These calculated values have been blurred a little, so none is exact

| compound | case | method | remark | ε(+1/0) referenced to the valence band edge [eV] |
|---|---|---|---|---|
| polar orthorhombic HfO2 | Si on Hf's site next to Y on Hf's site | approximate HSE06 | the host may rearrange around Si_Hf–Y_Hf(+1) | 0.61 |